Machine-learning estimates, not calculations

LaTe(100) with a MgAg(110) overlayer by surrogate r²SCAN+rVV10 => W_sep 1.1 J m-2
F-43m CdS(100) on Pa-3 RuS2(100) by surrogate r²SCAN+rVV10 => W_sep 1.07 J m-2
Fm-3m Ag(100) on Fddd Ag2SeO4(001) by surrogate r²SCAN+rVV10 (remark: this method failed a lab check: work of separation) => W_sep 1.22 J m-2
Si(111) with a Na(111) overlayer by surrogate r²SCAN+rVV10 (remark: this method failed a lab check: work of separation) => W_sep 1.81 J m-2
AlAs(110) with a Ti3B4(001) overlayer by surrogate r²SCAN+rVV10 (remark: this method failed a lab check: work of separation) => W_sep 2.08 J m-2
Cd(0001) on MoO3(100) (molybdite structure) by surrogate r²SCAN+rVV10 (remark: this method failed a lab check: a work of adhesion's change between two substrates) => W_sep 0.61 J m-2
TiW(110) [bcc (110)] with a MgCu2(100) overlayer by surrogate r²SCAN+rVV10 => W_sep 3.26 J m-2
NdCd(100) with an In(001) overlayer by surrogate r²SCAN+rVV10 => W_sep 2 J m-2